Machine-learning estimates, not calculations

Compound & Functional & Remark & Interfacial work of separation [J m-2] \\
\hline
Pm-3m ErMg(110) grown on Pnma Ni₂Si(100) & surrogate r2SCAN+rVV10 & - & 3.66 \\
P63mc ZnO(11-20) on Pm-3m KMgH3(110) & surrogate r2SCAN+rVV10 & - & 1.35 \\
Os(0001) on Ti2N(111) (anti-rutile structure) & surrogate r2SCAN+rVV10 & this method has passed no lab check, and failed one on pairs that react & 4.16 \\
P4/mcc TaTe₄(100) grown on Fm-3m Mg₂Sn(110) & surrogate r2SCAN+rVV10 & this method failed a lab check: work of separation & 0.76 \\
Fd-3m ZrMo₂(110) grown on F-43m BP(110) & surrogate r2SCAN+rVV10 & this method failed a lab check: work of separation & 3.91 \\
Fd-3m LiZn(111) grown on Fm-3m YH₂(111) & surrogate r2SCAN+rVV10 & - & 0.91 \\
Pt₃Sn(111) deposited on SnO2-terminated cubic perovskite-structured BaSnO₃(001) & surrogate r2SCAN+rVV10 & this method failed a lab check: a work of adhesion's change between two substrates & 1.6 \\
Fd-3m YPt₂(110) grown on Pmc2₁ AlGaN₂(100) [wurtzite (11-20)] & surrogate r2SCAN+rVV10 & this method failed a lab check: work of separation & 2.17 \\
I4/mmm Li₂CN₂(101) grown on Fdd2 Ag₂O₃(010) & surrogate r2SCAN+rVV10 & - & 1.66 \\
R32 Ni3S2(21-31) on P4mm PbTiO3(210) & surrogate r2SCAN+rVV10 & this method failed a lab check: work of separation & 0.88 \\
Cu(001) deposited on BN(0001) (layered boron nitride type) & surrogate r2SCAN+rVV10 & this method failed its lab check & 0.44 \\
Cmcm NiB(111) grown on I4/mcm Ta₂Si(101) & surrogate r2SCAN+rVV10 & - & 4.32 \\
P4₂/mnm MgF₂(110) grown on Pnnm PtO₂(110) & surrogate r2SCAN+rVV10 & - & 1.99 \\
Cmcm FeAl₆(001) grown on P-4m2 AlInAs₂(112) [zincblende (110)] & surrogate r2SCAN+rVV10 & this method failed a lab check: work of separation & 1.22 \\
Imm2 Cu₂GeTe₃(010) grown on Pm-3m LaSn₃(110) & surrogate r2SCAN+rVV10 & - & 1.03 \\
Pm-3m LiTl(110) grown on P2₁/m V₂O₅(001) & surrogate r2SCAN+rVV10 & this method failed a lab check: work of separation & 1.96 \\
Pnma Ni₂Ge(001) grown on R-3 ZnTiO₃(10-14) & surrogate r2SCAN+rVV10 & this method failed a lab check: work of separation & 1.64 \\
Pm-3m CoAl(110) grown on P-3m1 Pr₂O₃(01-11) & surrogate r2SCAN+rVV10 & this method failed a lab check: work of separation & 1.39 \\
P6₃/mmc Co(10-11) grown on F-43m CdSe(110) & surrogate r2SCAN+rVV10 & this method failed a lab check: work of separation & 1.53 \\
Fd-3m ZnRh₂O₄(110) grown on P6₂22 CrSi₂(10-10) & surrogate r2SCAN+rVV10 & - & 4.31 \\
P2₁3 RhSi(110) grown on P6₃/mmc Tc(0001) & surrogate r2SCAN+rVV10 & - & 3.95 \\
Fm-3m Pd(111) grown on Fm-3m K₂Se(111) & surrogate r2SCAN+rVV10 & this method failed a lab check: work of separation & 0.81 \\
P-6m2 ZrTe(11-20) grown on Fd-3m Si(110) & surrogate r2SCAN+rVV10 & this method failed a lab check: work of separation & 1.79 \\
P4/mmm NbRu(101) on Fddd TiSi2(111) & surrogate r2SCAN+rVV10 & - & 4.02 \\